These calculated values have been blurred a little, so none is exact

We ran approximate HSE06 on the nearest-neighbour pair of an interstitial F atom and Ti at a site normally held by Hf in monoclinic HfO2 [P21/c] (remark: Ti_Hf–F_i can rearrange into a lower defect) and found that its ε(-1/-2) referenced to the valence band edge is 4.48 eV.

We ran approximate HSE06 on Ta on Hf's site next to a vacancy of O in HfZrO4 [Pc] (an ordered alloy) (remark: some electrons of Ta_Hf–v_O(-5) may be the host's own; Ta_Hf–v_O(-5) may not be converged) and found that its transition level for -3/-5 relative to the VBM is 5.75 eV.

We ran approximate HSE06 on a complex of La in place of one Al atom and substitutional Si on the Al sublattice in α-Al2O3 [R-3c] and found that its binding energy (positive if they attract) (between neutral defects) is -0.01 eV.

When In on the Ge sublattice adjacent to Al at a site normally held by Ge in germanium is calculated with approximate HSE06, the neutral binding energy is -0.26 eV.

When substitutional O on the C site in the first coordination shell of Mg occupying one Si site in 4H-SiC is calculated with approximate HSE06, the charge-conserving binding energy for Mg_Si(-2) + O_C(+2) → Mg_Si–O_C(0) is 3.59 eV.

When Ga occupying one Al site adjacent to the Ge_Al substitutional defect in wurtzite AlN is calculated with approximate HSE06, the binding energy for all-neutral constituents is -0.42 eV.

We ran approximate HSE06 on a vacancy on the Mo site beside a Se atom occupying a S site in 2H-MoS2 and found that its pair binding energy (Se_S(0) + v_Mo(-1) → Se_S–v_Mo(-1)) is -0.43 eV.